Surrogate-model predictions

| formula | functional | remark | result |
|---|---|---|---|
| fcc Pt(100) on a monoclinic Ni3Sn4(100) substrate | surrogate r2SCAN+rVV10 | - | separation work 3.84 J m-2 |
| AgMg(110) on TaSi2(0001) (C40 structure) | surrogate r2SCAN+rVV10 | this method has passed no lab check, and failed one on pairs that react | ideal work of separation (W_sep) 2.42 J m-2 |